- NaInSnO4 (sodium indium tin oxide) (I-4): ML-HSE06 predicted min. direct gap (incl. SOC) 3.61 eV
- F2 Li5 N1 (R-3m): ML-r²SCAN maximum IR mode intensity 1199 km/mol
- Co6 P1 Si1 (R-3): ML-r²SCAN unscreened Drude plasma energy 3.58 eV
- Y3La2Pt4Zn2 (P-3m1): ML-r2SCAN+rVV10 absorption cross section per unit volume of a small sphere in water from 700 to 1350 nm 5.22 μm²/μm³
- Cs3LaBi2Se6 (cesium lanthanum bismuth selenide) (C2/m): ML-r2SCAN+rVV10 shifted to the HSE06 gap predicted optical absorption onset relative to E_g 0.368 eV
- TaAuSi2 (tantalum gold silicide) (P4/nmm): ML-r²SCAN density 11.8 g cm⁻³
- intermetallic CrMnRh6 (P4/mmm): ML-r²SCAN transverse sound velocity 3.47 km/s
- Ag2MnSb (P4/mmm): ML-r²SCAN spectral width of the hyperbolic regime 0.000 eV
- intermetallic LaPtBi (F-43m): ML-r²SCAN ε_2 at 0.75 eV excluding the intraband (Drude) term 9.6
- intermetallic ZrNiCuAl (F-43m): ML-r²SCAN longitudinal acoustic velocity 5.77 km/s
- Na2IrH5 (Pnma): ML-r2SCAN shifted to the HSE06 gap refractive index at 589 nm 1.96
- TlPbInCl6 (thallium lead indium chloride) (P-31c): ML-r2SCAN+rVV10 shifted to the HSE06 gap n_o(589 nm) 1.95
- film of hexagonal cadmium selenide (11-20) on orthorhombic yttrium orthoaluminate (100): ML-r2SCAN+rVV10 shortest interfacial contact distance 2.24 Å
- amorphous Al86B14 oxide: ML-r2SCAN+rVV10 (remark: a learned potential made the glass) average coordination number of the cations 4.43
- Mg3HgS4 (P-43m): ML-r²SCAN double refraction 0.010
- intermetallic CaPd2Zn9 (I41/amd): ML-r²SCAN density of states at the Fermi energy 0.443 per eV per atom